# Values estimated by a neural network for real and hypothetical materials (not calculations)

Crystal  Space group  System  Functional  Remark  Result
CoAl on α-Ga2O3(11-20)  -  -  ML-r2SCAN with HSE06 band edges  this method failed a lab check  Ec − EF at the interface 0.14 eV
Y3NbC2As2  P3m1  -  ML-DFT-r2SCAN  -  bulk modulus B 121 GPa
amorphous La₁₅Te₈₅ (at.%)  -  -  ML-r2SCAN+rVV10  a learned potential made the glass  elastic modulus (E) 22.6 GPa
H₁₁KN₁₄O₄  C2/c  -  ML-r2SCAN+rVV10  -  bulk modulus B 22.8 GPa
Zn3Fe2Ge6O18  P6/mcc  -  ML-r2SCAN+U  -  bulk modulus B 179 GPa
AgIn2O  Fd-3m  (111) surface  ML-r2SCAN+rVV10  -  workfunction 4.14 eV
Sr5BeZnSi4N10  C2  -  ML-DFT-r2SCAN  -  electron effective mass 0.64 m_0
Mg2Zr9Ga3SnIr8Rh  I-4m2  -  ML-DFT-r2SCAN  -  formation energy per atom -0.88 eV/atom
CaF₁₂Mg₂Rb₄Zn  P2₁  -  ML-DFT-HSE06  -  estimated energy band gap 8.07 eV
RbSrPO4  Pnma  -  ML-DFT-r2SCAN  -  valence-band hole effective mass 4.6 m_0
BiO₃Y₃  C2/m  iodine incorporated on the oxygen sublattice (I(O))  ML-DFT-HSE06  further charges may be stable  donor level (+/0) above Ev 0.23 eV
Br₂Cl₄GeH₁₈Mn₂Sb₁₈  P1̄  -  ML-DFT-HSE06  -  estimated energy band gap 1.64 eV
Au₂CeO₅  P2₁/m  -  ML-DFT-r2SCAN  -  estimated energy band gap 1.05 eV
Au₃In/ZnO(0001̄) Schottky junction  -  -  ML-DFT-r2SCAN  -  interfacial energy 0.57 J m⁻²
Mg(0001) on an Al-terminated AlB₂(0001) substrate  -  -  ML-r2SCAN+rVV10  this method failed a lab check  W_sep 1.85 J m⁻²
AgNd₃SiTe₇  P6₃  -  ML-r2SCAN+rVV10  without LO-TO splitting  highest phonon wavenumber at q = 0 (without LO–TO splitting) 362 cm⁻¹